Wherever a method is named below, the value is a machine-learned estimate of what it would give, not a calculation or measurement. Some random noise has been added.

The ML-estimated r2SCAN prediction for the bulk-to-interface segregation energy of interstitial Mo at the interface of Ta2AlC on Si(111) (remark: an idealized interface) is -2.14 eV.
Evaluating the binding energy (cost of moving the two defects far apart, all species neutral) for SiGe, ordered as zinc blende (the real alloy is random) containing the O_Ge substitutional defect and an extra N atom between lattice sites as nearest neighbours with ML-estimated HSE06 gives 2.89 eV.
If you need the work of separation after relaxation for a film of Ba(110) on rock salt-type TiC(110) with an amount of H equivalent to 1.00 ML at the interface (remark: this method has passed no lab check, and failed one on pairs that react), ML-estimated r2SCAN+rVV10 gives 2.0 J/m².
The relaxed work of separation for the Rh(001)/rutile-type SnO2(110) boundary decorated with a sheet density of 9.3e14 N atoms per cm² (remark: not checked against measurements), according to ML-estimated r2SCAN, is about 0.5 J/m².
ML-estimated r2SCAN | S occupying one Si site at the interface between Sb and Si(001) (remark: an idealized interface) | segregation energy (negative when the best interface site is more stable than a site inside the semiconductor) | -2.0 eV
The table lists the ML-estimated r2SCAN+rVV10 relaxed separation energy per unit area for a film of RuAl(110) on HfO2(111) (baddeleyite structure) with F at an areal density of 4.1 nm^-2 at the interface (remark: this method failed a lab check: a work of adhesion's change between two substrates) as about 1.61 J/m2.
ML-estimated HSE06 | the Si_In substitutional defect paired with Co at an interstitial site at nearest-neighbour distance in InP | complex binding energy (sum of the two neutral formation energies minus that of the neutral pair) | 0.61 eV
[ML-estimated r2SCAN] The minimum segregation energy (interface minus semiconductor interior, at the most favourable site) for one In atom in place of a host Si atom at the boundary between Si(001) and a film of La5Si3 (remark: an idealized interface) is -0.8 eV.
The value we adopt for the ML-estimated r2SCAN impurity-modified work of separation of the interface between Ni(001) and tetragonal zirconia-type ZrO2(101) containing 3.3 atoms/nm² of S (remark: not checked against measurements) is 0.2 J/m².
